K4PbNp3O12 (Im-3m) was studied in ML-r2SCAN, where its density ρ equals 6.7 g/cm^3.
Within ML-r2SCAN+rVV10, monoclinic Ti3AuPd5 (P21/m, #11) is found to have a density ρ of 11 g/cm^3.
monoclinic Bi3YbVO5 (Cm, #8) was studied in ML-r2SCAN+U, where its density ρ equals 9.0 g/cm^3.
triclinic C4H20Sc6N2O14 (P-1, #2) was studied in ML-r2SCAN+rVV10, where its density ρ equals 2.3 g/cm^3.